Calculated results with some random noise added

Compound, System, Theory, Remark, Fixed-charge binding energy (q = 0) [eV]
3C-SiC, phosphorus substituting for silicon paired with the silicon vacancy, approximate HSE06, P_Si–v_Si can rearrange into a lower defect; v_Si can rearrange into a lower defect, 0.17